Estimates, from a fitted model

# ML-estimated heat of formation [eV per atom]; ML-estimated melting point [K]
EuI3: -1.5, 840
H2INaO: -1.2, 580
La5Ta2Rh3O17: -2.9, 2200
RbTcS4: -0.74, 860
FeGeS3 [Pbca, No. 61]: -0.53, 1100
Cs5O4Tl: -1.3, 940
Li3N2Tl: -0.24, 940
Dy0.8Er0.2O0.96: -3.2, 2600
BaS6V2: -1.2, 1300
Ba2InV: -0.13, 990
Mn2S7 [P21/c]: -0.51, 870
V1.76As2.24: -0.49, 1500
Al4Ni9: -0.48, 1500
Ca4I6O22Se: -1.3, 930
TlMo3: 0.23, 1900
As2Ba2O5: -2.4, 1300